Machine-learning estimates, not calculations

formula, theory, remark, result
Fm-3m Pt(111) on R-3m CuRhO2(10-14), ML-r2SCAN+rVV10, this method failed a lab check: work of separation, separation work 2.2 J m⁻²
fluorite-type PtIn2 (111) on top of monoclinic Zn2V2O7 (110), ML-r2SCAN+rVV10, this method failed a lab check: work of separation, separation work 0.8 J m⁻²
OsO2 (110)–Pd (001) interface, ML-r2SCAN+rVV10, "this method has passed no lab check, and failed one on pairs that react", ideal work of separation (W_sep) 2.1 J m⁻²
orthorhombic CoGe2 (110) on top of trigonal Ti2O (10-10), ML-r2SCAN+rVV10, -, separation work 4.5 J m⁻²